Compound	Functional	Remark	Result
β-Al₀.₇₅Ga₁.₂₅O₃/β-In₀.₂₅Ga₁.₇₅O₃, strained to β-Al₀.₅In₀.₂₅Ga₁.₂₅O₃ (001)	an ML model of a dielectric-dependent hybrid + SOC	this method failed a lab check	valence-band offset (β-Al₀.₇₅Ga₁.₂₅O₃ minus β-In₀.₂₅Ga₁.₇₅O₃) -0.03 eV
Si₀.₆₄Ta₀.₃₆O₂.₁₈ glass	ML-r²SCAN	a learned potential made the glass	dielectric constant κ (static) 7.11